Surrogate-model predictions

With ML-DFT-HSE06, we obtain for H incorporated on the C sublattice complexed with Mg incorporated on the Si sublattice in 4H-SiC a complex binding energy (neutral pair from neutral constituents, > 0 is attractive) of 2.45 eV.

Calculations on a vacancy of Al next to interstitial vanadium (V, which isn't a vacancy) in θ-Al2O3 [C2/m] with ML-predicted DFT-HSE06 (remark: shallow levels aren't counted) yield a (2+/+) double donor level below the conduction band of 6.22 eV.

Calculations on Al on a lattice site complexed with interstitial N in Si with estimated DFT-HSE06 yield a complex binding energy (neutral pair from neutral constituents, > 0 is attractive) of 1.64 eV.

With surrogate DFT-HSE06, we obtain for Li incorporated on the Hf sublattice complexed with Sc incorporated on the Hf sublattice in monoclinic HfO2 [#14] a complex binding energy (neutral pair from neutral constituents, > 0 is attractive) of 0.9 eV.

With estimated DFT-HSE06, we obtain for Ge incorporated on the Zr sublattice complexed with Si incorporated on the Zr sublattice in monoclinic ZrO2 [#14] a complex binding energy ((Ge(Zr)–Si(Zr)) (q = +1) from Ge(Zr) (q = 0) + Si(Zr) (q = +1), > 0 is attractive) of 0.66 eV.

With ML-predicted DFT-HSE06, we obtain for N-vacancy-assisted migration of N-site Ga in AlN (+3 charge state) a migration barrier of 3.29 eV.

With estimated DFT-HSE06, we obtain for Br incorporated on the N sublattice complexed with P incorporated on the Ga sublattice in GaN a complex binding energy ((Br(N)–P(Ga)) (q = 0) from Br(N) (q = 0) + P(Ga) (q = 0), > 0 is attractive) of 1.23 eV.

With ML-estimated DFT-r2SCAN, we obtain for interstitial Ga diffusion in β-Si3N4 (-1 charge state) a migration barrier of 0.19 eV.

Calculations on Zn-vacancy-assisted migration of Zn-site In in ZnO (-1 charge state) with ML-estimated DFT-r2SCAN yield a migration barrier of 1.16 eV.

Calculations on Al on Si's site next to Ge on Hf's site in HfSiO4 [I41/amd] with surrogate DFT-HSE06 yield a complex binding energy (neutral pair from neutral constituents, > 0 is attractive) of 0.59 eV.

Calculations on Fe incorporated on the Sc sublattice complexed with interstitial Cl in cubic Sc2O3 with surrogate DFT-HSE06 (remark: shallow levels aren't counted) yield a (2+/+) double donor level above the valence band of 0.68 eV.

With estimated DFT-r2SCAN, we obtain for interstitial Ag diffusion in α-quartz GeO2 (+2 charge state) a migration barrier of 0.28 eV.